Surrogate-model predictions.

Calculations on a RbLaS2(10-14) [R-3m]/Cu2O(110) [Pn-3m] junction with ML-r²SCAN+rVV10 (remark: this method failed a lab check) yield a work of interfacial separation of 1.31 J/m2.

Calculations on a film of BeS(110) [F-43m] on Cu2ZnSnS4(100) [I-4] with ML-r²SCAN+rVV10 with HSE06 band edges yield a valence band discontinuity ΔEv (positive if higher in the film) of -1.12 eV.

Calculations on scandium rhenium technetium oxide (Sc5Re6Tc3O28) (Fmmm) with ML-r2SCAN yield a plasma energy of 1.17 eV.

Calculations on amorphous Pr0.7Hf0.3O1.65 on monolayer WS2 with ML-r²SCAN with hybrid band edges (remark: a learned potential made the glass; this method failed a lab check; 4f levels left out) yield a conduction band offset (CBO, the insulator minus the semiconductor) of 3.19 eV.

Calculations on the InGaP (In content 43.75%)/InAlP (In content 31.25%) heterojunction, (001) orientation, at the in-plane lattice constant of GaAs with ML-HSE06+SOC (remark: this method failed a lab check) yield a conduction band discontinuity ΔEc (positive if higher in the second layer) of -0.19 eV.

Calculations on Ru2Si in contact with c-BN(110) with ML-r2SCAN yield an interface energy E_int of 3.84 J/m2.

With ML-r²SCAN+rVV10, we obtain for In16H10BrNO4 (R-3m) a predicted bandgap energy of 0.00 eV.

Calculations on the (105) surface of La3Pt4Zn4 (Immm) with ML-r2SCAN yield a specific surface energy of 1.03 J/m2.

With ML-r²SCAN+rVV10, we obtain for the (001) surface plane of Ni5SbAs (I4/m) a specific surface energy of 1.41 J/m2.

Calculations on I41md NbAs(001) on Fm-3m CaF2(111) with ML-r²SCAN+rVV10 (remark: this method failed a lab check) yield a work of interfacial separation of 0.89 J/m2.

With ML-RPBE, we obtain for the (131) surface plane of yttrium platinum telluride (Y4PtTe3) (Cmmm) an energy of adsorption of CO (GGA-RPBE) of -1.27 eV.

Calculations on TlYVBr6 (C2) with ML-r²SCAN+U+rVV10 yield an electron band mass of 5.5 m₀.

Calculations on amorphous Hf0.53Zr0.3La0.17Ox with ML-r²SCAN+rVV10 (remark: a learned potential made the glass) yield an E-modulus of 129 GPa.

Calculations on Sr2Ca2GaAgAu (Cmmm) with ML-r2SCAN yield a predicted bandgap energy of 0.00 eV.

With an ML model of the study of adsorption in HSE06+D4 (starting from r²SCAN's structures), we obtain for the (010) surface of BaNi3P7 (Imm2) an E_ads of OH (HSE06+D4) of -0.67 eV.

Calculations on a dilute Fe dopant in germanium (I41/amd) with ML-r2SCAN yield an enthalpy of dissolution of the solute from its elemental form of 1.11 eV.

With ML-r²SCAN+U, we obtain for K2SrTi2F12·6H2O (P21/c) a valence-band hole effective mass of 31.1 m₀.

With ML-r2SCAN, we obtain for Al26BP27 (F-43m) a ΔHf of -0.72 eV/atom.

Calculations on a film of CuGaS2(110) [I-42d] on BaTiO3(100) [P4mm] with ML-r²SCAN+rVV10 with HSE06 band edges yield a valence band discontinuity ΔEv (positive if higher in the film) of 2.00 eV.

With an ML model of a dielectric-dependent hybrid+SOC, we obtain for the LaLuO3/Sr0.5Pb0.5HfO3 heterojunction, (001) orientation, at the in-plane lattice constant of LaSc0.75In0.25O3 (remark: this method failed a lab check) a conduction band discontinuity ΔEc (positive if higher in the second layer) of -2.15 eV.

Calculations on Au6Ga2Al (C2/m) with ML-r2SCAN yield a predicted bandgap energy of 0.00 eV.

Calculations on CuPd(110) on La-terminated La2SiO5(010) with ML-r²SCAN+rVV10 with HSE06 band edges yield an electron injection barrier of 2.89 eV.

Calculations on amorphous Te0.35As0.29Ge0.26Ga0.06Se0.04 with an ML model of a learned potential yield a density of 5.09 g/cm3.

With ML-r2SCAN, we obtain for amorphous SiO2/HfO2 with an oxide layer of In, at 3.6×10¹⁴ cations/cm² (remark: a learned potential made the glass; this method failed a lab check; the HfO2 is largely crystalline) a ΔVt of -0.168 V.